Estimated by a model fitted to DFT

Within estimated hybrid DFT (HSE06), Na_i–C_Hf in m-hafnium dioxide is found to have a pairing energy for (C_Hf–Na_i)¹⁻ from C_Hf²⁻ + Na_i¹⁺ (positive = bound) of 1.7 eV.

Within surrogate hybrid DFT (HSE06), Mo_Al–Li_Al in α-aluminium oxide is found to have a pairing energy for (Li_Al–Mo_Al)²⁻ from Li_Al²⁻ + Mo_Al⁰ (positive = bound) of 0.23 eV.

F_i–Al_C in 4H-carborundum was studied in ML-hybrid DFT (HSE06) (remark: shallow levels aren't counted), where its (1−/2−) CTL above the VBM equals 2.27 eV.